Machine-learning estimates, not calculations

A Cr–Ba defect pair (Cr_i–Ba_Hf) in monoclinic hafnium oxide was studied in ML-predicted HSE06, where its binding energy of the complex (Fermi level at the conduction band minimum, > 0 is attractive) equals -0.23 eV.
Cd on Ga's site next to interstitial N in wurtzite GaN [P63mc] was studied in ML-HSE06, where its binding energy of the complex (Cd_Ga^{0} + N_i^{+1} -> (Cd_Ga–N_i)^{+1}, > 0 is attractive) equals 1.33 eV.
A Be–Sr defect pair (Be_i–Sr_Si) in c-silicon was studied in ML-HSE06, where its binding energy of the complex (Sr_Si^{0} + Be_i^{+1} -> (Sr_Si–Be_i)^{+1}, > 0 is attractive) equals 1.67 eV.
A Si–Se defect pair (Si_Ga–Se_P) in 3C-gallium phosphide was studied in surrogate HSE06, where its binding energy of the complex (neutral pair from neutral constituents, > 0 is attractive) equals -0.17 eV.
Within estimated HSE06, a Sn–Ge defect pair (Sn_Zr–Ge_Zr) in monoclinic zirconia is found to have a binding energy of the complex (Fermi level at the conduction band minimum, > 0 is attractive) of -0.37 eV.
W_i diffusion in zinc-blende cadmium telluride (q=+3) was studied in ML-r2SCAN, where its migration barrier equals 1.2 eV.
A Cr–N defect pair (Cr_i–N_C) in 4H-silicon carbide was studied in estimated HSE06, where its binding energy of the complex (N_C^{+1} + Cr_i^{0} -> (N_C–Cr_i)^{+1}, > 0 is attractive) equals 0.51 eV.
A Li–Sn defect pair (Li_i–Sn_Ga) in β-gallium oxide was studied in ML-predicted HSE06 (remark: shallow levels aren't counted), where its transition level (0/+2) above Ev equals 4.13 eV.
A N–C defect pair (N_i–C_N) in wurtzite aluminum nitride was studied in ML-predicted HSE06, where its binding energy of the complex (neutral pair from neutral constituents, > 0 is attractive) equals 2.75 eV.
A Cu–Mg defect pair (Cu_i–Mg_B) in BN (boron nitride) [F-43m, no. 216] was studied in ML-HSE06, where its binding energy of the complex (Mg_B^{-1} + Cu_i^{+2} -> (Mg_B–Cu_i)^{+1}, > 0 is attractive) equals 2.32 eV.
Within ML-predicted HSE06, a Sb–Ba defect pair (Sb_Ge–Ba_Ge) in diamond-cubic germanium [Fd-3m, no. 227] is found to have a binding energy of the complex (Ba_Ge^{-1} + Sb_Ge^{+1} -> (Ba_Ge–Sb_Ge)^{0}, > 0 is attractive) of 0.61 eV.
Within estimated HSE06, Cd on Zn's site next to interstitial Fe in wurtzite ZnO [P63mc] is found to have a binding energy of the complex (neutral pair from neutral constituents, > 0 is attractive) of 0.14 eV.
A S–Mg defect pair (S_O–Mg_Al) in α-alumina was studied in surrogate HSE06 (remark: shallow levels aren't counted), where its acceptor level (-1/0) above Ev equals 2.42 eV.
Within estimated HSE06, a Na–Cu defect pair (Na_i–Cu_i) in quartz (silica) [P3_221, no. 154] (remark: shallow levels aren't counted) is found to have a transition level (-2/0) below Ec of 0.09 eV.
Within surrogate r2SCAN, Ba migration by the vacancy mechanism in AlAs [F-43m] (zinc-blende, on Al's site, paired with a vacancy of Al, charge -4) is found to have a migration barrier of 2.36 eV.
Within estimated HSE06, S on As's site next to interstitial Cu in cubic BAs [F-43m] is found to have a binding energy of the complex (neutral pair from neutral constituents, > 0 is attractive) of 1.44 eV.